Estimates, from a fitted model

For each compound: ML-estimated bulk modulus [GPa]; ML-estimated thermal conductivity [W/mK]
BaNi$_{1.92}$Co$_{0.08}$As$_{2}$: 65, 12.8
Sc$_{3}$Si: 75, 3.90
Y$_{6}$Al$_{5}$Ag$_{3}$Te$_{6}$S$_{12}$: 48.7, 1.00
Cu2W0.75Mo0.25O4: 70, 1.14
Br$_{3}$N: 8.0, 1.33
Sr2Ce2Tm2O9: 119, 2.45
LaAl0.27Ni4.73: 138, 25.6
CdHO$_{2}$ (P2$_{1}$/c, no. 14): 59, 5.3
HfFe$_{4}$P$_{12}$ (Im-3, no. 204): 160, 7.5
CsTaCl$_{6}$: 9.4, 0.65
K$_{5}$Ca$_{3}$N: 9.9, 52
Dy$_{6}$Ga$_{23}$: 75, 21.7
Zr$_{2}$TlSi: 109, 22.8
P$_{2}$CS (P6$_{3}$/mmc, no. 194): 13.1, 9.9
ZrB4: 235, 69
Cr$_{2}$InGe: 93, 5.2
ScZn$_{2}$TaO$_{6}$: 176, 3.51
Ba$_{0.85}$Ir$_{4}$As$_{3}$P$_{9}$: 154, 7.3
Hf$_{6}$AlSiC$_{4}$: 179, 21.0
Tb$_{2}$H: 55, 9.0
Ta0.54Fe1.46P: 210, 5.2
LuAg: 82, 43.3
K$_{4}$CoTlO$_{5}$: 41.1, 1.27
Ba(FeGe$_{3}$)$_{4}$: 96, 3.01
Be2Si: 105, 41.9
MnCrFeSn: 109, 5.6
Ca$_{6}$Yb$_{2}$PtO$_{11}$: 127, 2.83
Al2.01SnO4.43F1.78H0.22: 146, 6.9
Co$_{2}$Ru$_{3}$O$_{8}$: 194, 6.3
ZrGeN$_{4}$: 252, 17.7
SrH$_{4}$SO$_{6}$: 40.8, 1.04
ZnGa0.66Cr0.34O2 (R-3m): 129, 5.2